Estimated by a model fitted to DFT

Crystal & Theory & Remark & Result \\
\hline
cubic BN (110)/AlGaN$_2$ (100) [wurtzite (11-20)] junction & ML-estimated r2SCAN+rVV10 & - & separation work 1.42 J/m² \\
P63/mmc Ti2GaC(0001) on Pnnm CaBr2(110) & ML-estimated r2SCAN+rVV10 & this method failed a lab check: work of separation & separation work 0.93 J/m² \\
YOF (0001)/SnTe (100) junction & ML-estimated r2SCAN+rVV10 & - & separation work 0.27 J/m² \\
NbC (100)/Pt$_6$Si$_5$ (001) junction & ML-estimated r2SCAN+rVV10 & - & separation work 2.3 J/m² \\
Cu$_3$Al (100)/NbIr (100) junction & ML-estimated r2SCAN+rVV10 & - & separation work 4.18 J/m² \\
V$_2$AlC (0001)/trigonal GeO$_2$ (10$\bar{1}$0) junction & ML-estimated r2SCAN+rVV10 & this method failed a lab check: work of separation & separation work 4.27 J/m² \\
Nb$_3$Al$_2$C (110)/NbTe$_4$ (100) junction & ML-estimated r2SCAN+rVV10 & - & separation work 1.75 J/m² \\
SrCuAs (0001)/Xe (111) junction & ML-estimated r2SCAN+rVV10 & - & separation work 0.25 J/m² \\
Au (110) on BaSnF6 (11-20) & ML-estimated r2SCAN+rVV10 & this method failed a lab check: work of separation & separation work 0.42 J/m² \\
Fm-3m Cu(100) on Pm-3n W(111) & ML-estimated r2SCAN+rVV10 & - & separation work 4.3 J/m² \\
ScSe (100)/ZrRu (111) junction & ML-estimated r2SCAN+rVV10 & - & separation work 2.76 J/m² \\
R-3c AlF3(0001) on R-3 NaBiO3(0001) & ML-estimated r2SCAN+rVV10 & - & separation work 0.36 J/m² \\
TiAl (101) bonded to Si$_3$N$_4$ (0001) (β-silicon nitride structure) & ML-estimated r2SCAN+rVV10 & this method failed its lab check & ideal work of separation (W$_{sep}$) 2.93 J/m² \\
Bi$_2$MgO$_6$ (100)/Bi$_{12}$GeO$_{20}$ (100) junction & ML-estimated r2SCAN+rVV10 & - & separation work 1.24 J/m² \\
K(110) on BeAl2O4(101) (olivine structure) & ML-estimated r2SCAN+rVV10 & this method failed a lab check: a work of adhesion's change between two substrates & ideal work of separation (W$_{sep}$) 0.75 J/m² \\
Y$_2$BiO$_2$ (001)/VIr$_3$ (100) junction & ML-estimated r2SCAN+rVV10 & - & separation work 3.86 J/m² \\
NaYS$_2$ (0001)/PdSe (100) junction & ML-estimated r2SCAN+rVV10 & - & separation work 0.52 J/m² \\
Pm-3m ZrIr3(100) on I-42m Cu2CdGeSe4(001) & ML-estimated r2SCAN+rVV10 & this method failed a lab check: work of separation & separation work 2.6 J/m² \\
Y$_2$BiO$_2$ (103)/BaAgP (0001) junction & ML-estimated r2SCAN+rVV10 & this method failed a lab check: work of separation & separation work 0.51 J/m² \\
Mo (111)/YCrO$_3$ (110) junction & ML-estimated r2SCAN+rVV10 & this method failed a lab check: work of separation & separation work 2.07 J/m² \\
hexagonal Co (10$\bar{1}$0)/Zr$_2$Se (110) junction & ML-estimated r2SCAN+rVV10 & - & separation work 3.82 J/m² \\
P63/mmc Ti3AlC2(0001) on P63/mmc PtSb(10-10) & ML-estimated r2SCAN+rVV10 & - & separation work 3.23 J/m² \\
FePt (100)/hexagonal CdSe (11$\bar{2}$0) junction & ML-estimated r2SCAN+rVV10 & this method failed a lab check: work of separation & separation work 1.21 J/m² \\
Pbcn V2C(111) on P63/mmc ZrNi3(10-10) & ML-estimated r2SCAN+rVV10 & - & separation work 4.26 J/m² \\
Fe$_3$C (110)/HfTe$_5$ (010) junction & ML-estimated r2SCAN+rVV10 & - & separation work 1.1 J/m² \\
Al (110)/SrAgP (0001) junction & ML-estimated r2SCAN+rVV10 & this method failed a lab check: work of separation & separation work 1.5 J/m² \\
Cr$_3$C (010)/GeSe (100) junction & ML-estimated r2SCAN+rVV10 & this method failed a lab check: work of separation & separation work 3.13 J/m² \\
ThTe (100)/CuAu$_3$ (100) junction & ML-estimated r2SCAN+rVV10 & - & separation work 3.78 J/m² \\
Ta (110) bonded to Ti-ended TiB$_2$ (0001) (aluminium diboride type) & ML-estimated r2SCAN+rVV10 & this method has passed no lab check, and failed one on pairs that react & ideal work of separation (W$_{sep}$) 5.16 J/m² \\
Ho$_2$O$_2$Se (0001)/BiO$_2$ (111) junction & ML-estimated r2SCAN+rVV10 & - & separation work 1.77 J/m² \\
Al$_5$C$_3$N (0001)/KMgF$_3$ (100) junction & ML-estimated r2SCAN+rVV10 & - & separation work 0.73 J/m² \\
LaZn (111)/TbHg (110) junction & ML-estimated r2SCAN+rVV10 & - & separation work 1.98 J/m² \\